{"compound": "triclinic IrSc₃B₇", "space_group": "P1, No. 1", "method": "ML-HSE06 hybrid DFT", "estimated band gap Eg [eV]": 0.00}
{"compound": "orthorhombic SnBr₂", "space_group": "Pca2₁, No. 29", "method": "ML-HSE06+D3", "estimated band gap Eg [eV]": 3.12}
{"compound": "monoclinic C₂₀H₁₅IO₃S", "space_group": "P2₁, No. 4", "method": "ML-HSE06 hybrid DFT", "estimated band gap Eg [eV]": 3.71}
{"compound": "monoclinic UNa₂O₂Br₄", "space_group": "C2/m, No. 12", "method": "ML-HSE06 hybrid DFT", "estimated band gap Eg [eV]": 3.18}